# Output of a DFT surrogate for materials that may not exist

compound & space group & case & theory & remark & result \\
\hline
SrAu2Co2 & P4/nmm & - & ML-r²SCAN & - & vibrational contribution to the free energy at 1000 K -497 meV/atom \\
SnMg$_2$SiP$_4$ & I-4, tetragonal & substitutional bismuth impurity at the silicon site, at the chemical potential limit most favorable to the defect & ML-r²SCAN with HSE06 band edges & further charges may be stable & formation energy in the +1 charge state with the Fermi level at the valence band maximum 0.49 eV \\
ZnAu3 & I4/mmm & - & ML-r²SCAN & - & longitudinal sound velocity 3.19 km/s \\
C$_6$H$_{24}$F$_6$N$_2$Se$_2$Sn & C2/m, monoclinic & - & ML-r²SCAN with spin–orbit coupling & - & conduction-band spin-splitting coefficient α 0.0000 eV Å \\
Ca2Ni2Si & Fdd2 & - & ML-r²SCAN & - & wavelength of the dip in reflectivity 437 nm \\
IrTi2Ni3 & P4/mmm & - & ML-r²SCAN & - & density of states at the Fermi level 0.71 per eV per atom \\
Al$_9$Gd$_2$Sm & P-3m1, trigonal & - & ML-r²SCAN & - & cohesive energy (E$_{coh}$) 4.14 eV/atom \\
Al3Ga2Cu2Au2 & P63/mmc & - & ML-r²SCAN & - & v$_m$ 2.35 km/s \\